Surrogate-model predictions

polar orthorhombic HfO2, extra, interstitial Be atom paired with interstitial K; estimated HSE06 (remark: shallow levels aren't counted); transition level for +3/+1 relative to the VBM 4.12 eV